Machine-learning estimates, not calculations

formula  method  work of separation (WoS) [J m⁻²]
Pnma SrTa2O6(001) on Fm-3m PbSe(110)  ML-predicted r2SCAN+rVV10  0.57
tetragonal ScVO$_4$ (100) grown on tetragonal LaOF (101)  ML-predicted r2SCAN+rVV10  0.93